ML estimates for materials that may not exist.

## AgTlCrO4 (P-1)
ML-DFT-r2SCAN results
Eg (r2SCAN, no SOC): 1.86 eV

## SrPtV₂O₈ (P3̄, #147)
ML-DFT-r2SCAN results
Eg (r2SCAN, no SOC): 2.36 eV

## Rb₂LiAlP₂ (Ibam, #72)
ML-DFT-r2SCAN results
Eg (r2SCAN, no SOC): 2.12 eV

## H (Cmce)
ML-DFT-r2SCAN results
Eg (r2SCAN, no SOC): 7.16 eV

## Na₂TiOS₂ (P2₁/c, #14)
ML-DFT-r2SCAN results
Eg (r2SCAN, no SOC): 2.76 eV

## PbMgCdO₄ (Imma, #74)
ML-DFT-r2SCAN results
Eg (r2SCAN, no SOC): 1.17 eV

## CaSnO₃ (P4/mbm, #127)
ML-DFT-r2SCAN results
Eg (r2SCAN, no SOC): 2.94 eV

## CaSbO₂At (C222₁, #20)
ML-DFT-r2SCAN results
Eg (r2SCAN, no SOC): 2.56 eV

## K₂SnF₆ (P3̄m1, #164)
ML-DFT-r2SCAN results
Eg (r2SCAN, no SOC): 6.44 eV

## C₁₂H₆F₂Ba₂O₂ (P1̄, #2)
ML-DFT-r2SCAN results
Eg (r2SCAN, no SOC): 3.28 eV

## BaSi₈IrO₁₉ (R3̄, #148)
ML-DFT-r2SCAN results
Eg (r2SCAN, no SOC): 0.88 eV

## ordered Cs₂Se₀.₅S₂.₅ (I4, #79)
ML-DFT-r2SCAN results
Eg (r2SCAN, no SOC): 1.31 eV

## YCuCSe₃ (P2₁/m, #11)
ML-DFT-r2SCAN results
Eg (r2SCAN, no SOC): 0.91 eV

## BaCoSn₄O₁₀ (P1, #1)
ML-DFT-r2SCAN results
Eg (r2SCAN, no SOC): 1.30 eV

## Sr₃BAs₃ (Cmce, #64)
ML-DFT-r2SCAN results
Eg (r2SCAN, no SOC): 1.01 eV

## Bi₄MnTe₇ (C2/m, #12)
ML-DFT-r2SCAN results
Eg (r2SCAN, no SOC): 0.79 eV